SrLi2GeS4 (I-42m, #121) by ML-r2SCAN+rVV10 shifted to the HSE06 gap => n at 589 nm 2.23
VK2PN4 (I-4, #82) by ML-r2SCAN shifted to the HSE06 gap => n at 589 nm 2.57
Li2CsAsS4 (I-42m, #121) by ML-r2SCAN shifted to the HSE06 gap => n at 589 nm 2.10
C21H13CdBrO4 (P-1) by ML-r2SCAN+rVV10 shifted to the HSE06 gap => n at 589 nm 1.94
ZrY2Na2Se6 (C2/m, #12) by ML-r2SCAN+rVV10 shifted to the HSE06 gap => n at 589 nm 2.78
PbAu2Cl8 (I422) by ML-r2SCAN+rVV10 shifted to the HSE06 gap => n at 589 nm 2.44
Li2PbO2 (P4222) by ML-r2SCAN shifted to the HSE06 gap with spin–orbit coupling => n at 589 nm 2.39
LuLi3I6 (C2, #5) by ML-r2SCAN+rVV10 shifted to the HSE06 gap => n at 589 nm 2.09
TmBiO3 (Pnma, #62) by ML-r2SCAN shifted to the HSE06 gap => n at 589 nm 2.32
AgHf2Rb3Te2S4 (P2_1/m, #11) by ML-r2SCAN shifted to the HSE06 gap => n at 589 nm 2.92
Ho2TeS2 (P-3m1) by ML-r2SCAN+rVV10 shifted to the HSE06 gap => n at 589 nm 2.82
Fr3P3S8 (P-3m1, #164) by ML-r2SCAN+U shifted to the HSE06 gap => n at 589 nm 2.17
Pb2SeBr2Cl4 (I4/mmm) by ML-r2SCAN+rVV10 shifted to the HSE06 gap => n at 589 nm 2.62
ordered MgTe0.2Se0.2S0.6 (R3m, #160) by ML-r2SCAN shifted to the HSE06 gap => n at 589 nm 2.21
BiMoFeO6 (P4_2nm, #102) by ML-r2SCAN+U shifted to the HSE06 gap => n at 589 nm 2.94
HfCu4O4 (I-42m, #121) by ML-r2SCAN shifted to the HSE06 gap => n at 589 nm 2.47